Pa2Al12Sn5Ge2 (P4/mmm, No. 123) by ML-r2SCAN, quasi-harmonic to first order => r²SCAN orientation-averaged coefficient of linear thermal expansion at 300 K 14.6 ×10⁻⁶ K⁻¹
Hf2NbSn (Cmcm) by ML-r2SCAN, quasi-harmonic to first order => r²SCAN orientation-averaged coefficient of linear thermal expansion at 300 K 7.7 ×10⁻⁶ K⁻¹
magnesium orthovanadate (Mg3V2O8) (Cmce, No. 64) by ML-r2SCAN+rVV10, quasi-harmonic to first order => r²SCAN orientation-averaged coefficient of linear thermal expansion at 300 K 8.2 ×10⁻⁶ K⁻¹
Ti5Ge6 (Cmmm, No. 65) by ML-r2SCAN, quasi-harmonic to first order => r²SCAN orientation-averaged coefficient of linear thermal expansion at 300 K 11.2 ×10⁻⁶ K⁻¹